Values estimated by a neural network for possibly hypothetical materials.

The (110) surface plane of Ni6RuZn5 in C2/m, no. 12 was studied in ML-RPBE, where its RPBE adsorption energy of O equals 0.2 eV.
Interstitial Bi (Bi_{i}) in BiScSe3 in P21/m, no. 11 (in the growth that favours it most) was studied in ML-r2SCAN+rVV10 with HSE06 band edges (remark: further charges may be stable), where its midgap formation energy equals 0.8 eV.
Fe4Si4Rh in Pmn21 was studied in ML-r²SCAN, where its electron-phonon resistivity at 300 K equals 64 uOhm cm.
La0.5Y0.5Al0.5Ga0.5O3/CaHf0.25Sn0.75O3 on SrHfO3(001) was studied in an ML model of a dielectric-dependent hybrid with spin–orbit coupling (remark: this method failed a lab check), where its valence-band offset (La0.5Y0.5Al0.5Ga0.5O3 minus CaHf0.25Sn0.75O3) equals 0.6 eV.
The (210) surface of MgIn in P4332 was studied in ML-RPBE, where its RPBE adsorption energy of H equals 0.1 eV.
Ga2LiNi in Fm-3m, no. 225 was studied in ML-HSE06, where its predicted E_gap equals 0.0 eV.
Antisite Sc on the Ra sublattice (ScRa) in O9Ra3Sc4 in I4/m, no. 87 was studied in ML-r2SCAN with HSE06 band edges (remark: further charges may be stable), where its E(+1/0) - E_VBM equals 4.0 eV.
Al3Mg2 in P-3m1, no. 164 was studied in ML-r²SCAN, where its formation energy equals 0.0 eV/atom.
Within ML-r2SCAN+rVV10, K2MgBPd3Au2 in P-3m1 is found to have a formation energy of -0.3 eV/atom.
The (110) surface plane of BBrMg2N2 in C2/c, no. 15 was studied in ML-r²SCAN, where its valence band maximum below the vacuum level equals 5.7 eV.
YMgOxNy glass (Y:Mg = 57:43, O:N = 25:75) was studied in ML-r2SCAN with HSE06's shift (remark: a learned potential made the glass; this method failed a lab check), where its predicted optical band gap Eg from the Tauc plot equals 2.7 eV.
Within ML-r2SCAN and r2SCAN+rVV10, Tl2Ag6Se3S in P-3m1 is found to have a static dielectric constant κ of 23.
a Pd(100) contact to 1L-arsenene was studied in ML-r2SCAN+rVV10 with HSE06 band edges (remark: this method failed a lab check), where its φBn equals 1.0 eV.
Interstitial Zr (Zr_{i}) in O8TiZr3 in P1, no. 1 (in the growth that favours it most) was studied in ML-r2SCAN with HSE06 band edges (remark: further charges may be stable), where its midgap formation energy equals 0.9 eV.
Within ML-GGA-PBEsol, the (11-20) surface of HfAlGa in P-6m2 is found to have a WF of 4.5 eV.
Within ML-r2SCAN with HSE06 band edges, VZn3/GaN(000-1) (remark: this method failed a lab check) is found to have a φBn of 1.6 eV.